crystal	symmetry	theory	spectral width of the indefinite-permittivity range [eV]
La2Rh4AgSb3	P-4m2	ML-DFT (r2SCAN)	0.000
tetragonal Ta8Fe3Zn	P4/mmm	ML-DFT (r2SCAN)	0.000
La5Ag9Ir2O2	C2/m	ML-DFT (r2SCAN)	0.000
V3Pt12Sn	P4/mmm	ML-DFT (r2SCAN)	0.000
Nb4MoPt5	Pmmm	ML-DFT (r2SCAN)	0.000
orthorhombic ZrMnGa	Imma	ML-DFT (r2SCAN)	0.000
tetragonal Sr2Zn4InGe3	P-4m2	ML-DFT (r2SCAN)	0.429
orthorhombic Sr2CuSn6	Amm2	ML-DFT (r2SCAN)	0.112
rhombohedral Mg2ScAu4Sn	R-3m	ML-DFT (r2SCAN)	0.000
monoclinic Sm2MgCd2	C2/c	ML-DFT (r2SCAN)	0.000
monoclinic Ca2ReC2	C2/c	ML-DFT (r2SCAN)	0.029
tetragonal PuMoFe	P4/nmm	ML-DFT (r2SCAN)	0.000
orthorhombic MgAgHf	Pnma	ML-DFT (r2SCAN)	0.000
triclinic Sc7NbZnB2Se2S3	P1	ML-DFT (r2SCAN)	0.000
tetragonal Y7Zr6Cu12Sn7Ir	I-4m2	ML-DFT (r2SCAN)	0.000
monoclinic ZrSc4Zn3Ir2	C2/m	ML-DFT (r2SCAN)	0.000